# Machine-learning estimates for possibly hypothetical materials

[ML-r2SCAN+rVV10] amorphous (Al2O3)0.28(TiO2)0.485(Na2O)0.235 (remark: a learned potential made the glass): formation energy E_f = -3.04 eV atom⁻¹
[ML-r2SCAN+rVV10] amorphous Zr57Si23Lu20 oxide (remark: a learned potential made the glass): formation energy E_f = -3.52 eV atom⁻¹